# ML estimates for possibly hypothetical materials (not first-principles results)

ML-HSE06 hybrid DFT run on Mg2Sn2As3P in C2, P vacancy (remark: further charges may be stable) finished: charge-state transition level (-/0) referenced to the VBM = 0.9 eV
ML-r2SCAN with HSE06 band edges run on Cd₂MoO₄(TeO₃) in P2₁, tellurium antisite on the cadmium site (remark: further charges may be stable) finished: charge-state transition level (-/0) referenced to the VBM = 3.7 eV
ML-r2SCAN with HSE06 band edges run on Al₂Si₂O₇ in C2/c, magnesium at the aluminum position (remark: further charges may be stable) finished: charge-state transition level (-/0) referenced to the VBM = 2.1 eV
ML-r2SCAN+rVV10 with HSE06 band edges run on CaMg₂Bi₂ intermetallic in P3̄m1, missing magnesium atom (remark: further charges may be stable) finished: charge-state transition level (-/0) referenced to the VBM = 0.0 eV
ML-DD-RSH-CAM run on MgSb₂O₆ in C2/c, nitrogen at the oxygen position (remark: further charges may be stable) finished: charge-state transition level (-/0) referenced to the VBM = 3.8 eV
ML-r2SCAN with HSE06 band edges run on manganese tungsten oxide (Mn₂WO₄) in P1̄, tantalum at the tungsten position (remark: further charges may be stable) finished: charge-state transition level (-/0) referenced to the VBM = 1.0 eV
ML-r2SCAN with HSE06 band edges run on Al3PSe3 in Cmc21, Ti on Al's site (remark: further charges may be stable) finished: charge-state transition level (-/0) referenced to the VBM = 2.0 eV
ML-HSE06 hybrid DFT run on K3EuSi2O7 in C2/m, interstitial O (remark: further charges may be stable) finished: charge-state transition level (-/0) referenced to the VBM = 2.4 eV
ML-HSE06 hybrid DFT run on rubidium beryllium phosphide (Rb₄BeP₂) in R3̄m, beryllium antisite on the rubidium site (remark: further charges may be stable) finished: charge-state transition level (-/0) referenced to the VBM = 1.7 eV
ML-HSE06 hybrid DFT run on ThOSe in P4/nmm, yttrium at the thorium position (remark: further charges may be stable) finished: charge-state transition level (-/0) referenced to the VBM = 0.0 eV
ML-HSE06 hybrid DFT run on CaCdGe₂P₄ in I4̄, missing cadmium atom (remark: further charges may be stable) finished: charge-state transition level (-/0) referenced to the VBM = 0.3 eV
ML-r2SCAN with HSE06 band edges run on Ag₂BeGeS₄ in I4̄, phosphorus at the sulfur position (remark: further charges may be stable) finished: charge-state transition level (-/0) referenced to the VBM = 1.3 eV
ML-HSE06 hybrid DFT run on silver zinc aluminum fluoride (AgZnAlF₆) in P3̄1c, zinc antisite on the silver site (remark: further charges may be stable) finished: charge-state transition level (-/0) referenced to the VBM = 4.5 eV
ML-r2SCAN with HSE06 band edges run on barium scandium oxide (Ba₃Sc₄O₉) in R3̄m, potassium at the barium position (remark: further charges may be stable) finished: charge-state transition level (-/0) referenced to the VBM = 0.6 eV
ML-r2SCAN+rVV10 with HSE06 band edges run on Rb₄Th₂(P₂Se₆)₃ in P1̄, nitrogen at the selenium position (remark: further charges may be stable) finished: charge-state transition level (-/0) referenced to the VBM = 0.6 eV
ML-r2SCAN with HSE06 band edges run on TlAlGeS₃ in P2₁/m, nitrogen at the sulfur position (remark: further charges may be stable) finished: charge-state transition level (-/0) referenced to the VBM = 0.0 eV
ML-r2SCAN with HSE06 band edges run on V₂O₃(TeO₄)₂ in C2/c, vanadium self-interstitial (remark: further charges may be stable) finished: charge-state transition level (-/0) referenced to the VBM = 3.0 eV
ML-HSE06 hybrid DFT run on Ca2Al2O5 in Ima2, N on O's site (remark: further charges may be stable) finished: charge-state transition level (-/0) referenced to the VBM = 1.9 eV
ML-HSE06 hybrid DFT run on rubidium cerium mercury oxide (RbCeHgO₃) in C2/m, aluminum at the oxygen position (remark: further charges may be stable) finished: charge-state transition level (-/0) referenced to the VBM = 2.0 eV
ML-HSE06 hybrid DFT run on BaB₂O₄ in Cccm, boron self-interstitial (remark: further charges may be stable) finished: charge-state transition level (-/0) referenced to the VBM = 5.1 eV
ML-HSE06 hybrid DFT run on hafnium palladium aluminum antimonide (Hf₂Pd₂AlSb) in I4̄2d, chlorine at the antimony position (remark: further charges may be stable) finished: charge-state transition level (-/0) referenced to the VBM = 0.7 eV
ML-HSE06 hybrid DFT run on AgMg2GaTe4 in I-42m, Ca on Ga's site (remark: further charges may be stable) finished: charge-state transition level (-/0) referenced to the VBM = 0.2 eV
ML-HSE06 hybrid DFT run on potassium rubidium titanium fluoride (K₂RbTi₃F₁₅) in Cmce, niobium at the titanium position (remark: further charges may be stable) finished: charge-state transition level (-/0) referenced to the VBM = 6.7 eV
ML-r2SCAN with HSE06 band edges run on zinc cadmium telluride (ZnCd₅Te₆) in P2₁, tellurium antisite on the zinc site (remark: further charges may be stable) finished: charge-state transition level (-/0) referenced to the VBM = 1.3 eV
ML-r2SCAN with HSE06 band edges run on Mg₂Si₂SbP₃ in C2, missing antimony atom (remark: further charges may be stable) finished: charge-state transition level (-/0) referenced to the VBM = 1.0 eV
ML-DD-RSH-CAM run on ordered Mg₀.₇₅Cd₀.₂₅Te in I4̄2m, missing cadmium atom (remark: further charges may be stable) finished: charge-state transition level (-/0) referenced to the VBM = 1.2 eV
ML-r2SCAN with HSE06 band edges run on BaYS₂F in P4/mmm, oxygen at the fluorine position (remark: further charges may be stable) finished: charge-state transition level (-/0) referenced to the VBM = 0.4 eV
ML-HSE06 hybrid DFT run on Li2Al2SeS3 in C2, Li vacancy (remark: further charges may be stable) finished: charge-state transition level (-/0) referenced to the VBM = 0.9 eV
ML-r2SCAN with HSE06 band edges run on Pb₂ZnSi₂O₇ in C2/c, bismuth at the lead position (remark: further charges may be stable) finished: charge-state transition level (-/0) referenced to the VBM = 3.8 eV
ML-r2SCAN with HSE06 band edges run on B6As in R-3m, S on As's site (remark: further charges may be stable) finished: charge-state transition level (-/0) referenced to the VBM = 3.1 eV
ML-DD-RSH-CAM run on orthorhombic KCaF₃ in Pnma, praseodymium at the calcium position (remark: further charges may be stable; 4f levels left out) finished: charge-state transition level (-/0) referenced to the VBM = 9.3 eV
ML-HSE06 hybrid DFT run on ordered Cd₀.₅Zn₀.₅Te in I4̄2d, lanthanum at the cadmium position (remark: further charges may be stable) finished: charge-state transition level (-/0) referenced to the VBM = 2.0 eV